Estimates, from a fitted model

For each compound: ML-estimated thermal conductivity [W/m·K]; ML-estimated incompressibility [gigapascals]; ML-estimated characteristic Debye temperature [kelvins]; ML-estimated highest optical phonon frequency [cm⁻¹]; ML-estimated formation enthalpy [eV/atom]
CsBiTe2 0.57 26.2 145 120 -0.63
HfP₂Se₆ 1.84 16.6 146 490 -0.60
YbMg₂As₂ (space group P3̄m1, no. 164) 3.57 55 308 270 -1.07
Co₉TeSe₁₂ 1.91 85 304 290 -0.35
Ba2TlBr5 0.51 20.9 142 130 -2.12
Ni₄TeS₇ (space group F4̄3m, no. 216) 3.02 74 356 400 -0.39
Pr₀.₉₀₁₆Y₀.₀₇₈₄P₀.₈₁Te₁.₂₁ 1.10 61 244 310 -1.36
YAl4SbSe2S7 0.97 34.2 270 500 -1.24
TeP₆O₁₀ 3.01 20.5 289 1300 -1.91
P₀.₇₉As₀.₂₁ 10.4 30.3 288 470 -0.05
Pb₀.₆₂Sn₀.₃₈S 0.57 43.4 203 210 -0.52
La2Hf1.8Ru0.2O7 2.12 163 431 770 -3.71
GeSm₆Te₁₀ 0.65 54 206 180 -1.45
V₀.₉₄Ti₀.₀₆H₇N₂O₄ 1.58 24.0 384 3100 -1.01
Lu₂Si₂S₇ 2.45 57 276 600 -1.49
BaFPbBiS3 0.71 38.2 199 330 -1.45